These calculated values have been blurred a little, so none is exact

Formula	Symmetry	Case	Method	Remark	Result
wurtzite AlN	P63mc	Ti on Al's site next to interstitial H	approximate hybrid DFT (HSE06)	-	pair binding energy for (Ti_Al-H_i) (q = +2) from Ti_Al (q = +1) + H_i (q = +1) (positive if bound) -0.34 eV
4H-silicon carbide	-	B–vacancy defect pair (B_C–Va_Si)	approximate hybrid DFT (HSE06)	B_C–v_Si(-1) can rearrange into a lower defect; B_C–v_Si(-2) can rearrange into a lower defect; B_C–v_Si can rearrange into a lower defect	(-/2-) thermodynamic transition level above the valence band edge 2.33 eV
monoclinic gallium(III) oxide	-	Li–S defect pair (Li_Ga–S_O)	approximate hybrid DFT (HSE06)	-	(2+/0) thermodynamic transition level below the conduction band edge 1.41 eV
ordered crystalline IGZO	P2/m, monoclinic	interstitial Ag diffusion, charge state +2, unpaired electrons: 1	approximate DFT (r2SCAN)	In r2SCAN a form with the displaced host atom further from the guest, or the host further rearranged, lies up to 0.2 eV below the lowest compact form	migration barrier E_m in the [0 1 0] direction 0.7 eV
zinc blende gallium(III) arsenide	-	As–C defect pair (As_Ga–C_As)	approximate hybrid DFT (HSE06)	-	acceptor ionization energy (0/-) 0.84 eV
alpha-Al2O3	R-3c	Ca on Al's site next to Ti on Al's site	approximate hybrid DFT (HSE06)	-	(-/2-) thermodynamic transition level above the valence band edge 6.66 eV
HZO	Pc, monoclinic	Si–vacancy defect pair (Si_Hf–Va_O), alloy with ordered site occupancy	approximate hybrid DFT (HSE06)	-	pair binding energy for (Si_Hf-Va_O) (q = 0) from Si_Hf (q = 0) + Va_O (q = 0) (positive if bound) 1.04 eV
m-zirconium dioxide	-	Nb–F defect pair (Nb_Zr–F_i)	approximate hybrid DFT (HSE06)	Nb_Zr–F_i(+2) can rearrange into a lower defect; Nb_Zr–F_i(+2) is lower with its parts further apart; Nb_Zr–F_i can rearrange into a lower defect; the host may rearrange around Nb_Zr–F_i(+2); F_i(+1) can rearrange into a lower defect; F_i can rearrange into a lower defect	pair binding energy for (Nb_Zr-F_i) (q = +2) from Nb_Zr (q = +1) + F_i (q = +1) (positive if bound) -0.21 eV